Machine-learning estimates, not calculations

According to ML-estimated HSE06, the Be interstitial directly beside the O monovacancy in rock-salt MgO has a binding energy (positive if they attract) (v_O(0) + Be_i(+2) → v_O–Be_i(+2)) of 1.94 eV.
At the estimated HSE06 level, a single As atom replacing Ge directly beside an interstitial Fe atom in germanium shows a pair binding energy at total charge +2 of -0.28 eV.
At the surrogate HSE06 level, a vanadium substitutional on silicon neighboring a vanadium substitutional on silicon in 4H-CSi (remark: shallow levels aren't counted) shows an ε(0/-) − E_v of 2.03 eV.
At the surrogate HSE06 level, a complex of a vacancy left by a missing Hf atom and a single Ge atom replacing Hf at nearest-neighbour separation in HfZrO4 [Pc] (an ordered alloy) (remark: shallow levels aren't counted) shows a transition level for -2/-4 relative to the VBM of 1.92 eV.
At the ML-HSE06 level, Se on the O sublattice directly beside Al substituting for Ti in anatase TiO2 (remark: shallow levels aren't counted) shows a transition level above valence band (+3/+1) of 1.82 eV.
At the surrogate HSE06 level, the Sn_Zr substitutional defect as a nearest neighbour of one Ti atom in place of a host Zr atom in monoclinic ZrO2 shows a binding energy (attraction positive) for Sn_Zr(0) + Ti_Zr(+1) → Sn_Zr–Ti_Zr(+1) of 0.17 eV.
According to estimated HSE06, a nearest-neighbor pair of interstitial Cl and a Cu_Si substitution in diamond cubic Si [Fd-3m] has a binding energy (positive if they attract) (Cu_Si(0) + Cl_i(+1) → Cu_Si–Cl_i(+1)) of 1.06 eV.
At the estimated r2SCAN level, H on interstitial sites [+1] in bixbyite In2O3 shows a migration energy of 0.98 eV.